Machine-learning estimates, not calculations

With surrogate r2SCAN+rVV10, we obtain for trigonal MgBr₂ (0001)/orthorhombic Ag₃PS₄ (010) a work of separation of 0.22 J/m².
Calculations on hexagonal TiB₂ (0001)/rhombohedral Sr₂NBr (0001) with surrogate r2SCAN+rVV10 (remark: this method failed a lab check: work of separation) yield a work of separation of 1.24 J/m².
With surrogate r2SCAN+rVV10, we obtain for the interface between Ta (110) and InTaO₄ (−111) (remark: this method failed a lab check: a work of adhesion's change between two substrates) a work of separation of 2.67 J/m².
With surrogate r2SCAN+rVV10, we obtain for P42/mnm CoGa3(001) on P3121 IrGe4(10-11) a work of separation of 2.42 J/m².
With surrogate r2SCAN+rVV10, we obtain for orthorhombic Rb₂PtS₂ (011)/trigonal HfS₂ (0001) a work of separation of 0.44 J/m².
Calculations on orthorhombic CsPbBr₃ (010)/tetragonal BaCu₂O₂ (001) with surrogate r2SCAN+rVV10 yield a work of separation of 0.9 J/m².
With surrogate r2SCAN+rVV10, we obtain for tetragonal Mo₅Si₃ (100)/cubic BaTe (100) (remark: this method failed a lab check: work of separation) a work of separation of 1.49 J/m².
With surrogate r2SCAN+rVV10, we obtain for tetragonal TiSb₂ (101)/tetragonal ZrAl₃ (101) a work of separation of 1.97 J/m².